{"compound": "PrTa3O9", "space_group": "P21/c", "method": "ML-DFT (r2SCAN)", "hole eff. mass [m_0]": 4.1}
{"compound": "tetragonal KP14Rb", "space_group": "I4_1/acd", "method": "ML-DFT (r2SCAN)", "hole eff. mass [m_0]": 4.3}
{"compound": "BaRaGa24O38", "space_group": "Pbcn", "method": "an ML model of a calculation of effective masses (r2SCAN on HSE06's structure, without spin-orbit coupling)", "mean hole effective mass mh* [m_0]": 7.5}
{"compound": "Ag2InGaS4", "space_group": "I-42m", "method": "ML-DFT (r2SCAN)", "hole eff. mass [m_0]": 0.90}
{"compound": "monoclinic Al2Na2STe3", "space_group": "C2", "method": "ML-r2SCAN+rVV10", "hole eff. mass [m_0]": 0.89}
{"compound": "C12H12CuN10O6", "space_group": "P-1", "method": "ML-r2SCAN+rVV10", "hole eff. mass [m_0]": 19.7}
{"compound": "rhombohedral As4CaO16SrTi2", "space_group": "R-3", "method": "ML-DFT (r2SCAN)", "hole eff. mass [m_0]": 7.6}
{"compound": "tetragonal Fr2GeO6U", "space_group": "P4_2/m", "method": "ML-DFT (r2SCAN)", "hole eff. mass [m_0]": 4.6}
{"compound": "monoclinic Bi8F6Si", "space_group": "C2/c", "method": "ML-DFT (r2SCAN)", "hole eff. mass [m_0]": 0.71}
{"compound": "cubic Cs2F6LiSc", "space_group": "Fm-3m", "method": "ML-DFT (r2SCAN)", "hole eff. mass [m_0]": 7.1}
{"compound": "trigonal NiO6SiW", "space_group": "P31m", "method": "ML-r2SCAN+U", "hole eff. mass [m_0]": 3.7}
{"compound": "monoclinic Br12Mn5Sn", "space_group": "C2/m", "method": "ML-r2SCAN+U+rVV10", "hole eff. mass [m_0]": 3.4}